ML estimates for real and hypothetical materials (not first-principles results):

Mn₂Pd₄InSb in #123 / ML-r2SCAN / bulk elastic modulus: 135 GPa
amorphous Hf45Pd35Al20 oxide / ML-r2SCAN (remark: a learned potential made the glass) / static relative permittivity: 16.1
tetragonal Sn(100) on top of orthorhombic LaYO₃(110) / ML-r2SCAN+rVV10 (remark: this method failed a lab check) / W_sep: 0.92 J m-2
Rb₂Mo₂O₇ in #14 / ML-HSE06 / ε∞: 3.19
amorphous Zn₀.₆Zr₀.₄O₁.₄/4H-SiC interface / ML-r2SCAN with hybrid band edges (remark: a learned potential made the glass; this method failed a lab check) / conduction band offset (CBO, Zn₀.₆Zr₀.₄O₁.₄ relative to 4H-SiC): -0.51 eV
junction between InAs₀.₅₆₂₅P₀.₄₃₇₅ and In₀.₈₇₅Al₀.₁₂₅As₀.₆₈₇₅P₀.₃₁₂₅ on InP(001) / ML-HSE06+SOC (remark: this method failed a lab check) / CBO (In₀.₈₇₅Al₀.₁₂₅As₀.₆₈₇₅P₀.₃₁₂₅ relative to InAs₀.₅₆₂₅P₀.₄₃₇₅): 0.11 eV
Sc₂In₂FeBO₉ in #62, (100)-oriented surface / an ML model of the study of adsorption in HSE06+D4 (starting from r2SCAN's structures) / OH adsorption energy (HSE06+D4): 0.84 eV
Zr10InGa2Sb3 in Cm / ML-r2SCAN / plasma frequency: 2.43 eV
NaFeAsO₄ in #53 / ML-r2SCAN+U, with HSE06's ε∞ / total (electronic + ionic) dielectric constant: 8.0
Sr₂PdSn in #38, (001)-oriented surface / ML-r2SCAN / surface energy γ: 0.43 J m-2
amorphous Si60Mg32Y8 oxide / an ML model of a learned potential / mass density: 2.71 g cm⁻³
RbAg2Au3 in P6/mmm, (10-10) surface / ML-r2SCAN / surface energy γ: 0.65 J m-2